# Neural-network predictions for real and hypothetical materials (not calculations)

When PtGa2 on BAs(110) is calculated with ML-r²SCAN, the interface energy per unit area is 1.29 J/m^2. We ran ML-r²SCAN on K9NaY8Zn3Te3 (P3m1) and found that its shear modulus is 7.0 GPa. We ran ML-r²SCAN on O solute in Ag at 600 K and found that its Gibbs free energy of grain boundary segregation is -0.36 eV. When the (001) surface of copper(I) phosphide (P4/nmm) is calculated with ML-r²SCAN, the work function Φ is 4.92 eV. When non-crystalline (Y2O3)0.286(Al2O3)0.218(La2O3)0.176(SiO2)0.319 is calculated with ML-r²SCAN (remark: a learned potential made the glass), the energy of formation per atom is -3.46 eV/atom. We ran ML-r²SCAN on Mn4Ni15Pd (P4/mmm) and found that its bulk modulus B_0 is 193 GPa. We ran ML-r²SCAN on CrGa15Si16As32 (I-4) and found that its bulk modulus B_0 is 75 GPa. When diffusion of interstitial silicon in GaSiP (Imm2) (path: the easiest) is calculated with ML-r2SCAN on a learned potential's paths, the E_m is 0.67 eV. We ran ML-r2SCAN+rVV10 on P4/mmm Sr2Nb5O9(001) on P-3m1 HfS2(0001) (remark: this method failed a lab check) and found that its work per unit area to separate the interface into two free surfaces is 1.15 J/m^2. We ran ML-r²SCAN on Al/Se site exchange in aluminum selenide (Pnma) (charge: 0) and found that its E_f (close antisite pair) is 6.10 eV. We ran ML-r2SCAN+U+rVV10 on V3SCl7 (Cm) and found that its m_e* is 11.4 m_e. We ran an ML model of the study of a defect (r2SCAN, against HSE06's band edges) on interstitial F in TiGe2O6 (P42/mnm) (remark: further charges may be stable) and found that its formation energy of the defect with the Fermi level at mid-gap, under growth conditions that favour it is 4.20 eV. We ran ML-r2SCAN+rVV10 with HSE06 band edges on a magnesium pyrovanadate (001) (P-1)/BST50(110) (I4mm) [perovskite (100)] heterostructure and found that its VBO (Mg2V2O7 relative to BaSrTi2O6) is -0.78 eV. When crystalline Hf3YN4 on amorphous HfO2 is calculated with ML-r²SCAN (remark: a learned potential made the glass), the unrelaxed work of adhesion is 2.62 J/m^2. When CaLa2Mn9 (R-3m) is calculated with ML-r²SCAN, the unscreened plasma frequency is 1.66 eV. When NiFeTeO5I (Pna21) is calculated with ML-r2SCAN+U, the formation energy is -1.17 eV/atom. When Ba2NdFeO6 (Fm-3m) is calculated with ML-r2SCAN+U, the formation energy is -2.67 eV/atom. When a nickel oxide (100) (Fm-3m)/tungsten diselenide (0001) (P63/mmc) heterostructure is calculated with ML-r2SCAN+rVV10 with HSE06 band edges, the VBO (NiO relative to WSe2) is -0.71 eV. When the interface between Si0.8Tm0.2O1.38N0.35 and 4H-SiC is calculated with ML-r2SCAN with hybrid band edges (remark: a learned potential made the glass; this method failed a lab check; 4f levels left out), the CBO (Si0.8Tm0.2O1.38N0.35 relative to 4H-SiC) is 2.12 eV. When the (311) surface of Cu4OI2 (P222) is calculated with ML-RPBE, the ΔE_OH* (RPBE) is 0.49 eV. We ran ML-r2SCAN+rVV10 with HSE06 band edges on P-3m1 SnS2(0001) on I-42d CuInSe2(101) and found that its VBO (SnS2 relative to CuInSe2) is -1.45 eV. When a tin tungstate (010) (Pnna)/iridium triphosphide (110) (Im-3) heterostructure is calculated with ML-r2SCAN+rVV10 with HSE06 band edges, the VBO (SnWO4 relative to IrP3) is -1.73 eV. When Pca21 HfO2(100) on I222 Ag2BaSnSe4(010) is calculated with ML-r2SCAN+rVV10 (remark: this method failed a lab check), the work per unit area to separate the interface into two free surfaces is 0.68 J/m^2. When platinum(111) (Fm-3m) on yttrium fluoride (010) (Pnma) is calculated with ML-r2SCAN+rVV10 with HSE06 band edges (remark: this method failed a lab check), the Schottky barrier to the conduction band is 4.68 eV.